Properties predicted by machine learning for known or invented materials (not calculations):

ML-r²SCAN gives a-Si0.65Mg0.35O1.241N0.272 (remark: a learned potential made the glass) an energy of formation per atom of -2.5 eV/atom.

ML-r2SCAN+rVV10 predicts that amorphous 43.5ZnO·39.1SnO2·8.7Al2O3·8.7SiO2 (remark: a learned potential made the glass) has a mass density (ρ) of 5.4 g/cm³.